About these data: all values are estimated by a machine-learned model of the named method and are neither calculated nor measured. Some random noise has been added.

In the estimated r2SCAN+rVV10 description of the Pd(001)/HfO2(111) (baddeleyite structure) interface after the addition of H impurities at 1.0e15 cm⁻² (remark: this method failed a lab check: a work of adhesion's change between two substrates), the interfacial work of separation (both surfaces relaxed, impurity retained by the one that binds it more strongly) is 0.9 J/m2.
Modelling substitutional As on the O site directly beside a single P atom replacing O in polar orthorhombic HfO2 with estimated HSE06, one finds that the binding energy (cost of moving the two defects far apart, all species neutral) is about 0.86 eV.
Question: For Ga substituting for Zn adjacent to one S atom in place of a host Se atom in zinc-blende ZnSe (remark: all defects neutral), what is the pair binding energy in estimated HSE06? Answer: 0.8 eV.
For germanium containing a single Pt interstitial attached to a vacancy with two N on neighbouring lattice sites (remark: all defects neutral), the estimated HSE06 interstitial trapping energy is about 3.3 eV.
Evaluating the dopant segregation energy (positive if the dopant prefers the semiconductor interior to every interface site) for the amorphous Al0.6Hf0.4O1.7/SiGe(001) heterointerface hosting Se on the Si sublattice (remark: an idealized interface; a learned potential made the glass) with estimated r2SCAN gives -1.3 eV.
Going by estimated HSE06, the neutral-state binding energy for a single Pd interstitial adjacent to Na at an interstitial site in litharge-type SnO should be about 1.1 eV.
What does estimated r2SCAN give for the best-site segregation energy (interface minus semiconductor interior) of the Hf5Si3/Ge(001) interface with Co at an interstitial site (remark: an idealized interface)? -2.1 eV.
We report the estimated HSE06 full dissociation energy (cost of separating the cluster into a vacancy and individual dopants, all neutral) for a single BGa2V defect in germanium as 1.2 eV.
